Approximate values from a learned model for materials that may not exist

ML-r²SCAN run on Co2B (I4/mmm) finished: F_vib(200 K) = 50.1 meV atom⁻¹
ML-r²SCAN run on La2TaSc3Si4 (P-4m2) finished: Im ε_inter at ħω = 0.5 eV = 34.3
ML-r2SCAN+SOC run on Ba3CdTi2O8 (P-3m1) finished: coefficient α of the SOC-induced valence-band spin splitting = 0.0000 eV Å
ML-r²SCAN run on Ba2LaMn16Al2Co4 (Amm2) finished: largest principal plasma frequency = 2.04 eV
ML-vdW-DF3-opt2 run on PdRuBe (P4/nmm) finished: volumetric mass density = 10.1 g cm⁻³
ML-r2SCAN+U run on PtMnO3 (R-3), at 300 K finished: median velocity of the phonons responsible for heat conduction = 2.81 km/s
ML-r²SCAN run on CuK (Pm-3m) finished: DOS at E_F = 0.399 per eV per atom
ML-r²SCAN run on Mn5Pd2Si2 (Cmce) finished: DOS at E_F = 0.456 per eV per atom